Estimated by a model fitted to DFT

At the surrogate r2SCAN+rVV10 level, the PrPt$_2$ (110)/NaCl (110) interface (remark: this method failed a lab check: work of separation) shows a work of separation W$_{sep}$ of 0.8 J m-2. According to surrogate r2SCAN+rVV10, the RuAl (111)/Ru$_2$Si (100) interface has a work of separation W$_{sep}$ of 6.2 J m-2. According to surrogate r2SCAN+rVV10, Pm-3n Mo3Si(111) on Fm-3m CaF2(111) (remark: this method failed a lab check: work of separation) has a work of separation W$_{sep}$ of 1.3 J m-2. According to surrogate r2SCAN+rVV10, the La$_2$BiO$_2$ (101)/SmRh (100) interface has a work of separation W$_{sep}$ of 2.3 J m-2. At the surrogate r2SCAN+rVV10 level, the ZrIr$_3$ (111)/Nb$_2$O$_5$ (100) interface (remark: this method failed a lab check: work of separation) shows a work of separation W$_{sep}$ of 2 J m-2. According to surrogate r2SCAN+rVV10, R32 Ni3Se2(01-12) on Pna21 LiB3O5(100) (remark: this method failed a lab check: work of separation) has a work of separation W$_{sep}$ of 0.5 J m-2. At the surrogate r2SCAN+rVV10 level, the SrPd$_2$ (111)/Rh (100) interface shows a work of separation W$_{sep}$ of 2.7 J m-2. At the surrogate r2SCAN+rVV10 level, the Fe$_3$Al$_2$Si$_3$ (001)/SnSe (100) (Pnma) interface shows a work of separation W$_{sep}$ of 1.6 J m-2.